monoclinic NbO(AsO₄) (Cc, #9), (010) facet by ML-r2SCAN -> surface energy 1.1 J/m²